Crystal & Space group & Case & Method & Remark & Result \\
\hline
FeAs3O6 & Cmc2_1, no. 36 & T = 300 K & ML-r2SCAN+U & - & lattice heat diffusivity 0.79 mm²/s \\
Cu2CdGeTe2Se2 & Fmm2, no. 42 & V_Cd, at the defect's most favorable μ limit & ML-r2SCAN+rVV10 with HSE06 band edges & further charges may be stable & formation energy at the VBM for charge state 0 1.27 eV \\
Ca6TiGa14Ni10 & P2_13, no. 198 & - & ML-r2SCAN & - & average elastic wave velocity vm 2.95 km/s \\
HgBeOS & R3m, no. 160 & - & ML-r2SCAN+rVV10 & - & specific isochoric heat capacity cv at T = 298 K 0.305 J/(g K) \\
Na3Tb3CoNiRhO12 & C2/m, no. 12 & - & ML-r2SCAN+U & - & hole effective mass along the c axis 5.8 m_e \\
Sr2ZrIn2Sb4 & C2/m, no. 12 & - & ML-r2SCAN+rVV10 & - & cohesive energy 3.65 eV/atom \\
NaNbO2 & P63/mmc & at 300 K & ML-r2SCAN & - & Wigner coherence term as a percentage of total κL 0.5 \\
SrCa2Se3 & Immm, no. 71 & - & ML-r2SCAN & - & predicted hydrostatic deformation potential of the gap (dE_g/dlnV) 2.22 eV \\
Ca2Au4SnGe3 & P-4m2, no. 115 & - & ML-r2SCAN & - & reflectivity (450 nm) 47.0 % \\
LaCo4Si & Cmmm, no. 65 & - & ML-r2SCAN & - & vib. free energy (100 K) 30.9 meV/atom \\
In0.75Al0.25As0.625Sb0.375/InAlSb (In fraction 0.1875), (001) orientation, at the in-plane lattice constant of In0.625Al0.375As & - & - & ML-HSE06+SOC & - & predicted band gap Eg of In0.1875Al0.8125Sb 0.98 eV \\
NbFe9Ge2 & P4/mmm, no. 123 & - & ML-r2SCAN & - & elastic stiffness constant C13 140 GPa \\
Cs2CuF4 & Cmmm, no. 65 & - & ML-r2SCAN & - & predicted volume deformation potential of the minimum direct band gap 1.15 eV \\
C10H12IN3O6S & P2_1/m, no. 11 & - & ML-r2SCAN+rVV10 shifted to the HSE06 gap & - & predicted E_onset − Eg 0.065 eV \\
SrCu3S4 & Cmmm & - & ML-r2SCAN+U+rVV10 & - & max. atomic moment 0.40 μ_B \\
Sr3Mg9Al2Cu8Pd4 & Pm-3m, no. 221 & - & ML-r2SCAN & - & bulk resistivity × electron mean free path 15.6 ×10⁻¹⁶ Ω m² \\
WN2 & P-6m2, no. 187 & - & ML-r2SCAN & - & maximum longitudinal piezoelectric coefficient d33* 1.7 pC/N \\
SiLa2Ag9 & R-3m & - & ML-r2SCAN & - & absorptive part of the interband relative permittivity at 1 eV 45.6 \\
Pd3AuBi2Sb6 & R-3 & - & ML-r2SCAN & - & predicted SOC-corrected band gap 0.00 eV \\
Na2ZnGeTe4 & I-4, no. 82 & - & ML-r2SCAN and r2SCAN+rVV10 & - & clamped-ion polarisability 39.9 Å³ per formula unit \\
MnCo15HIr6 & P2/m, no. 10 & - & ML-SCAN & - & cell volume per atom 11.7 Å3/atom \\
Rb2As3 & Fmmm, no. 69 & - & ML-r2SCAN+rVV10 & - & hole effective mass along the c axis 1.33 m_e \\
TiCoB3 & C2/m, no. 12 & - & ML-r2SCAN & - & T_lum (film thickness 10 nm) 20.8 % \\
Na3Ta4SnS12 & Fmm2, no. 42 & - & ML-r2SCAN+rVV10 & - & reflectivity (633 nm) 25.5 % \\
BaSrCuGa & R3m & - & ML-r2SCAN+rVV10 & - & wavelength of the reflectance dip 445 nm \\
Cu2TeSe2 & Immm, no. 71 & - & ML-r2SCAN+rVV10 & - & T_lum (film thickness 10 nm) 36.1 % \\
Ca8Ti4V3N15 & P-4m2, no. 115 & - & ML-r2SCAN & - & degree of spin polarisation at the Fermi energy 41 % \\
amorphous Sn68Zn18Se14 oxide & - & - & ML-r2SCAN+rVV10 & a learned potential made the glass & cation coordination number (mean) 5.44 \\
Ba7Pd(BS3)6 & R-3, no. 148 & T = 300 K & ML-r2SCAN & - & volumetric heat capacity at constant volume 1.43 MJ/(m³ K) \\
Ca2YNi3 & Cmmm & - & ML-r2SCAN & - & reflectivity (450 nm) 44.4 % \\
Ba(110)/LiYF4(112) interface & - & - & ML-r2SCAN+rVV10 & this method failed a lab check & Young contact angle θY 65 ° \\
Mg2FeCr3Te8 & R-3m, no. 166 & T = 300 K & ML-r2SCAN & - & Cv-weighted anharmonic phonon linewidth as % of frequency 1.51 \\